Estimated by a model fitted to DFT

## AlN, pair made of substitutional arsenic on the nitrogen site and substitutional sulfur on the nitrogen site
surrogate HSE06 hybrid DFT results
association energy (positive if bound) for Fermi energy at the valence band edge: -0.95 eV

## α-quartz SiO₂ (P3₂21, #154), pair made of substitutional beryllium on the silicon site and a carbon interstitial defect
surrogate HSE06 hybrid DFT results
association energy (positive if bound) for (Be_Si–Cᵢ) (q = +2) from Be_Si (q = 0) + Cᵢ (q = +2): 4.23 eV

## sapphire (Al₂O₃), pair made of substitutional carbon on the aluminum site and substitutional strontium on the aluminum site
estimated HSE06 hybrid DFT results
association energy (positive if bound) for (C_Al–Sr_Al) (q = +2) from C_Al (q = +1) + Sr_Al (q = +1): 1.35 eV

## ZnGaInO₄ (P2/m, #10), pair made of substitutional lanthanum on the indium site and substitutional strontium on the gallium site, chemically ordered alloy
ML-predicted HSE06 hybrid DFT results
association energy (positive if bound) for neutral defects: 0.08 eV

## 4H-SiC (P6₃mc, #186), pair made of substitutional bromine on the silicon site and an oxygen interstitial defect
ML-HSE06 hybrid DFT results
association energy (positive if bound) for (Br_Si–Oᵢ) (q = +1) from Br_Si (q = +1) + Oᵢ (q = 0): 2.22 eV

## beta-Ga₂O₃, pair made of substitutional molybdenum on the gallium site and substitutional tellurium on the oxygen site
ML-predicted HSE06 hybrid DFT results
association energy (positive if bound) for (Mo_Ga–Te_O) (q = +5) from Mo_Ga (q = +3) + Te_O (q = +2): -1.26 eV

## monoclinic ZrO₂ (P2₁/c, #14), pair made of substitutional arsenic on the zirconium site and substitutional titanium on the zirconium site
ML-estimated HSE06 hybrid DFT results
association energy (positive if bound) for (As_Zr–Ti_Zr) (q = -4) from As_Zr (q = -3) + Ti_Zr (q = -1): -0.21 eV

## zircon-type ZrSiO₄, pair made of substitutional cadmium on the zirconium site and substitutional manganese on the silicon site
ML-HSE06 hybrid DFT results
association energy (positive if bound) for (Cd_Zr–Mn_Si) (q = -2) from Cd_Zr (q = -2) + Mn_Si (q = 0): 0.34 eV

## cubic BAs (F-43m, #216), pair made of substitutional beryllium on the boron site and substitutional sulfur on the arsenic site
ML-HSE06 hybrid DFT results
association energy (positive if bound) for (Be_B–S_As) (q = 0) from Be_B (q = -1) + S_As (q = +1): 1.16 eV

## Ge, pair made of a fluorine interstitial defect and a nitrogen interstitial defect
ML-HSE06 hybrid DFT results
association energy (positive if bound) for (Fᵢ–Nᵢ) (q = 0) from Fᵢ (q = -1) + Nᵢ (q = +1): 1.32 eV

## HfO₂ (Pca2₁, #29), pair made of substitutional arsenic on the hafnium site and substitutional yttrium on the hafnium site
ML-predicted HSE06 hybrid DFT results
association energy (positive if bound) for neutral defects: 3.45 eV

## GaN, pair made of substitutional niobium on the gallium site and substitutional oxygen on the nitrogen site
surrogate HSE06 hybrid DFT results
association energy (positive if bound) for (Nb_Ga–O_N) (q = +3) from Nb_Ga (q = +2) + O_N (q = +1): -1.28 eV

## GaAs, pair made of substitutional bromine on the arsenic site and substitutional nickel on the gallium site
ML-HSE06 hybrid DFT results
association energy (positive if bound) for (Br_As–Ni_Ga) (q = +1) from Br_As (q = +2) + Ni_Ga (q = -1): 0.92 eV

## MgO, pair made of substitutional hafnium on the magnesium site and substitutional lithium on the magnesium site
estimated HSE06 hybrid DFT results
association energy (positive if bound) for neutral defects: 6.02 eV

## InP, pair made of substitutional fluorine on the phosphorus site and a fluorine interstitial defect
surrogate HSE06 hybrid DFT results
association energy (positive if bound) for neutral defects: 2.42 eV

## h-BN, pair made of substitutional lanthanum on the boron site and substitutional sodium on the boron site
estimated HSE06 hybrid DFT results
association energy (positive if bound) for (La_B–Na_B) (q = +2) from La_B (q = +2) + Na_B (q = 0): 2.78 eV

## bixbyite In₂O₃ (Ia-3, #206), pair made of a native oxygen interstitial and a vanadium interstitial defect
surrogate HSE06 hybrid DFT results
association energy (positive if bound) for (Oᵢ–vanadiumᵢ) (q = +1) from Oᵢ (q = 0) + vanadiumᵢ (q = +1): 2.57 eV

## Si, pair made of a hydrogen interstitial defect and a native silicon interstitial
surrogate HSE06 hybrid DFT results
association energy (positive if bound) for neutral defects: 2.33 eV

## Si2N2O (Cmc21), Ge on Si's site next to Y on Si's site
estimated HSE06 hybrid DFT results
association energy (positive if bound) for Fermi energy at the conduction band edge: -0.83 eV

## molybdenite (MoS₂) (P6₃/mmc, #194), pair made of substitutional gallium on the molybdenum site and substitutional tin on the molybdenum site
surrogate HSE06 hybrid DFT results
association energy (positive if bound) for neutral defects: 0.27 eV

## GaP, pair made of substitutional fluorine on the phosphorus site and substitutional silicon on the phosphorus site
ML-HSE06 hybrid DFT results
association energy (positive if bound) for (F_P–Si_P) (q = 0) from F_P (q = +1) + Si_P (q = -1): 0.57 eV

## C (Fd-3m, #227), pair made of a substitutional iron atom and a substitutional magnesium atom
surrogate HSE06 hybrid DFT results
association energy (positive if bound) for (Fe_C–Mg_C) (q = +1) from Fe_C (q = +1) + Mg_C (q = 0): 5.57 eV

## anatase TiO₂ (I4₁/amd, #141), pair made of substitutional copper on the titanium site and a vacancy on the oxygen sublattice
ML-HSE06 hybrid DFT results
association energy (positive if bound) for Fermi energy at the conduction band edge: 1.18 eV

## β-Si3N4 (P63/m), Ta on Si's site next to a vacancy of Si
estimated HSE06 hybrid DFT results
association energy (positive if bound) for neutral defects: 4.58 eV

## CuAu-I ordered In₀.₅Ga₀.₅As, pair made of substitutional lanthanum on the indium site and a hydrogen interstitial defect, chemically ordered alloy
estimated HSE06 hybrid DFT results
association energy (positive if bound) for Fermi energy at mid-gap: 0.22 eV